Q: What does ML-r2SCAN give for glassy In0.23Se0.2S0.57 (remark: a learned potential made the glass)?
A: The static relative permittivity is 13.1.

Task: estimate the ML-r2SCAN result for a SnZr electrode on a-Al2O3 (remark: a learned potential made the glass; this method failed a lab check).
Answer: effective work function 3.98 eV

Q: What does ML-r2SCAN give for the (102) surface of Hf2Sc4CN in Cm?
A: The carbon adsorption energy calculated with the r²SCAN functional is 0.07 eV.

Q: What does ML-r²SCAN, from the Fermi surface give for LaSi in C2/m?
A: The average plasma frequency is 2.38 eV.

Task: estimate the ML-r²SCAN+rVV10 with HSE06 band edges result for I4/mmm Mn3Ga(112)/R-3c Al2O3(11-23), lattice match 2 (remark: this method failed a lab check).
Answer: Schottky barrier height for electrons 4.27 eV

Task: estimate the ML-r²SCAN with hybrid band edges result for amorphous Sc0.7Tm0.3O1.5 on Ge (remark: a learned potential made the glass; this method failed a lab check; 4f levels left out).
Answer: conduction band discontinuity (barrier for electrons) 2.76 eV

Task: estimate the ML-r2SCAN result for a (110) slab of Pt4 W1 in I4/m.
Answer: surface energy γ 2.40 J/m2

Q: What does ML-r²SCAN with hybrid band edges give for GaN covered by a-Sm0.6Ti0.4O1.7 (remark: a learned potential made the glass; this method failed a lab check; 4f levels left out)?
A: The conduction band discontinuity (barrier for electrons) is 1.28 eV.